Approximate values from a learned model.

[ML-r²SCAN+rVV10 with HSE06 band edges] 1L-SnO supported on Sb (0001) (remark: this method failed a lab check): electron barrier = 1.86 eV
[ML-r²SCAN] KBe₂GaO₄(110) surface in I-42m: ionization potential = 5.07 eV